Surrogate-model predictions

Compound	Symmetry	Case	Theory	Remark	Result
zinc-blende Si<sub>0.5</sub>Ge<sub>0.5</sub>	-	lithium interstitial defect paired with a vanadium interstitial defect, an ordered alloy	ML-estimated HSE06	shallow levels aren't counted	transition level above valence band (+1/0) 0.91 eV
ceria (CeO2)	Fm-3m	nickel interstitial beside interstitial nitrogen	ML-HSE06	shallow levels aren't counted	ε(+1/0) referenced to the valence band edge 2.29 eV
sinoite (Si2N2O)	-	S at a site normally held by O paired with the Ba-on-Si substitution at nearest-neighbour distance	ML-estimated HSE06	shallow levels aren't counted	ε(+1/0) above the valence band maximum 1.47 eV
diamond cubic Si	-	bismuth substituting for silicon paired with a manganese atom at an interstitial site	ML-estimated HSE06	shallow levels aren't counted	ε(+2/+1) referenced to the valence band edge 0.63 eV
3C-SiC	F-43m	In substituting for C as a nearest neighbour of O on the C sublattice	surrogate HSE06	shallow levels aren't counted	thermodynamic +1/0 level above the valence band 2.09 eV
β-Si3N4	-	nearest-neighbor pair of a Cr atom at an interstitial site and substitutional In on the Si sublattice	ML-HSE06	shallow levels aren't counted	energy of the -1/-2 transition above the valence band top 5.5 eV
wurtzite ZnO	-	V_O defect as a nearest neighbour of an extra C atom between lattice sites	ML-estimated HSE06	shallow levels aren't counted	ε(+4/+2) − E_V 0.1 eV
bulk 2H-MoS2	-	Al_Mo-Sc_Mo pair	ML-predicted HSE06	shallow levels aren't counted	E(-1/-2) − E_VBM 0.31 eV
α-Al2O3	-	nearest-neighbor pair of a P_O substitution and indium substituting for aluminum	ML-HSE06	shallow levels aren't counted	+1/0 ionization level above the VBM 2.8 eV
β-Ga2O3	-	C on O's site next to Mo on Ga's site	ML-predicted HSE06	shallow levels aren't counted	thermodynamic +1/0 level above the valence band 2.9 eV
CuAu-type InGaAs2	-	1NN complex of Fe at an interstitial site with Ti substituting for Ga, an ordered alloy	surrogate HSE06	shallow levels aren't counted	transition level above valence band (+2/+1) 0.26 eV
wurtzite GaN	-	single P atom replacing Ga paired with Li occupying one Ga site at nearest-neighbour distance	ML-HSE06	shallow levels aren't counted	transition level above valence band (+1/0) 0.52 eV
HfZrO4	Pc	Na_Zr-Ti_Hf pair, an ordered alloy	surrogate HSE06	shallow levels aren't counted	transition level above valence band (-1/-3) 1.65 eV
hexagonal La2O3	-	Mg on La's site next to Zr on La's site	ML-predicted HSE06	shallow levels aren't counted	+2/0 ionization level above the VBM 0.74 eV
zinc-blende ZnS	-	Cl on S's site next to interstitial Mn	ML-HSE06	shallow levels aren't counted	ε(+3/+2) above the valence band maximum 0.44 eV
HfSiO4	I41/amd	interstitial C next to interstitial Cl	surrogate HSE06	shallow levels aren't counted	0/-1 ionization level above the VBM 4.13 eV